Machine-learning estimates, not calculations

crystal; functional; remark; work of separation [J/m^2]
Cmcm ZrTe5(010) on R-3m SmSI(0001); surrogate r2SCAN+rVV10; this method failed a lab check: work of separation; 0.15